# ML estimates (not simulated directly)

With ML-DFT-r2SCAN, we obtain for La in Ti at 650 K a Gibbs free energy of grain boundary segregation of -0.43 eV.